Properties predicted by machine learning for known or invented materials (not simulated directly)

ML-r2SCAN run on Ga9Ir2Ba [P6/mmm] finished: ω_p,min = 2.89 eV
ML-r²SCAN+rVV10 run on RhLa5Se4 [I4/mmm] finished: ω_p,min = 1.98 eV
ML-r2SCAN run on Co2BaP4 [I4/mmm] finished: ω_p,min = 3.31 eV
ML-r2SCAN run on Pt2NbSi [Fmmm] finished: ω_p,min = 2.31 eV
ML-r2SCAN run on FePt2Ge [Fmmm] finished: ω_p,min = 2.07 eV
ML-r2SCAN run on Nb8In [Fmmm] finished: ω_p,min = 3.27 eV
ML-r2SCAN run on Ni2RhTe2 [Ibam] finished: ω_p,min = 2.87 eV
ML-r2SCAN run on Au8Cu5Fe2Zn5 [P3m1] finished: ω_p,min = 3.93 eV
ML-r2SCAN run on ZrTb2Sn5 [Cmcm] finished: ω_p,min = 2.53 eV
ML-r2SCAN run on PtNi5Mn2 [Pbam] finished: ω_p,min = 5.14 eV
ML-r2SCAN run on PtPd2Ca2 [Immm] finished: ω_p,min = 2.74 eV
ML-r²SCAN+U run on Bi6PtMo2Ag2 [C2/m] finished: ω_p,min = 1.90 eV
ML-r2SCAN run on WGa [Cmmm] finished: ω_p,min = 3.93 eV
ML-r2SCAN run on GaMg3Sc4 [R-3m] finished: ω_p,min = 2.96 eV
ML-r2SCAN run on RuIr7Sn32LaSr7 [P4/mmm] finished: ω_p,min = 1.91 eV
ML-r2SCAN run on AlMgAg2Te4 [I-4] finished: ω_p,min = 2.05 eV